According to ML-DFT (PBEsol), the Cu₂TaHf₂(111) surface (space group P4/mbm, tetragonal) has an E_vac − EF of 4.0 eV.
At the ML-DFT (r2SCAN) level, NiAl₅YCN₅ (space group P3m1, trigonal) shows a plasma frequency of 1.7 eV.
According to ML-DFT (r2SCAN), C solute in Al at 850 K has a grain boundary segregation free energy of -0.4 eV.
According to an ML model of a learned potential, non-crystalline Si₁₇.₇Ta₁₃.₁Y₂.₇O₅₅.₂N₁₁.₃ has a density of 4.7 g/cc.
According to ML-r²SCAN+D4, HgCdK₂TeO₆ (space group C2/m, monoclinic) has a bulk modulus of 77 GPa.
At the ML-DFT (r2SCAN) level, Al₂Ir₄Ca₃ (space group C2/m, monoclinic) shows a bulk modulus of 99 GPa.
At the ML-DFT (r2SCAN) level, Hf₃CrSiGe₂Ir (space group Pmmm, orthorhombic) shows a formation enthalpy of -0.7 eV per atom.
According to ML-DFT (r2SCAN), Co2Ga2Ge (space group P-3m1) has an electrical resistivity at 300 K of 13 uOhm cm.